{"compound": "Bi2S4Sr3Te2", "space_group": "R-3m, no. 166", "system": "at 300 K", "method": "ML-r²SCAN+rVV10", "median mean free path (MFP) of heat-conducting phonons [nm]": 23.0}